A fitted model's guesses for real and hypothetical materials (not calculations):

Crystal, Symmetry, Functional, Result
IrY2Te, No. 160, ML-r²SCAN+rVV10, N(E_F) 0.654 per eV per atom
Ba2Zn5In6Pd7Pt4, P2/m, ML-DFT-r2SCAN, avg. Im ε_inter for λ from 800 to 2500 nm 41.6